At the ML-r2SCAN+rVV10 level, amorphous Ge33Sb7Se60 (remark: a learned potential made the glass) shows a Young's modulus of 20.4 GPa.

According to ML-r2SCAN+rVV10, a film of CuGaS2(110) [I-42d] on Ir2Si(100) [Pnma], fit 2 (remark: this method failed a lab check) has a work of separation of 2.39 J/m².